Formula & Theory & Remark & Effective work function of the metal on the dielectric [eV] \\
\hline
crystalline Pt3Sr on amorphous ZrO2 with 7 O/nm² between them & ML-DFT-r2SCAN & a learned potential made the glass; this method failed a lab check & 5.1 \\
Zn$_{3}$Sn gate electrode on a-ZrO$_{2}$, with 4.5 O/nm² at the interface & ML-DFT-r2SCAN & a learned potential made the glass; this method failed a lab check & 4.4 \\
SrRh gate electrode on a-HfO$_{2}$, with 2 O/nm² at the interface & ML-DFT-r2SCAN & a learned potential made the glass; this method failed a lab check & 3.4 \\
Ba$_{3}$Ta gate electrode on a-SiO$_{2}$ & ML-DFT-r2SCAN & a learned potential made the glass; this method failed a lab check & 2.8 \\
Lu3In on amorphous HfSiO4 & ML-DFT-r2SCAN & a learned potential made the glass; this method failed a lab check & 3.7 \\
crystalline W$_{3}$TiN$_{4}$ gate electrode on a-HfO$_{2}$, with 2 O/nm² at the interface & ML-DFT-r2SCAN & a learned potential made the glass; this method failed a lab check & 4.2 \\
CaSi gate electrode on a-HfO$_{2}$, with 4.5 O/nm² at the interface & ML-DFT-r2SCAN & a learned potential made the glass; this method failed a lab check & 3.4 \\
InRu gate electrode on a-HfO$_{2}$ & ML-DFT-r2SCAN & a learned potential made the glass; this method failed a lab check & 3.9 \\
W$_{3}$La gate electrode on a-Al$_{2}$O$_{3}$ & ML-DFT-r2SCAN & a learned potential made the glass; this method failed a lab check & 3.4 \\
crystalline Mo3Ta on amorphous SiO2 & ML-DFT-r2SCAN & a learned potential made the glass; this method failed a lab check & 4.1 \\
Al$_{3}$Ir gate electrode on a-ZrO$_{2}$ & ML-DFT-r2SCAN & a learned potential made the glass; this method failed a lab check & 3.6 \\
largely disordered Sc$_{3}$Ni gate electrode on a-Al$_{2}$O$_{3}$, with 4.5 O/nm² at the interface & ML-DFT-r2SCAN & a learned potential made the glass; this method failed a lab check & 3.3 \\
largely disordered La3Cu on amorphous ZrO2 with 4.5 O/nm² between them & ML-DFT-r2SCAN & a learned potential made the glass; this method failed a lab check & 3.5 \\
crystalline Sc$_{3}$Ti gate electrode on a-ZrO$_{2}$ & ML-DFT-r2SCAN & a learned potential made the glass; this method failed a lab check & 3.5 \\
crystalline V$_{3}$WN$_{4}$ gate electrode on a-Al$_{2}$O$_{3}$, with 4.5 O/nm² at the interface & ML-DFT-r2SCAN & a learned potential made the glass; this method failed a lab check & 5.5 \\
crystalline W$_{3}$Pt gate electrode on a-Al$_{2}$O$_{3}$ & ML-DFT-r2SCAN & a learned potential made the glass; this method failed a lab check & 4.6 \\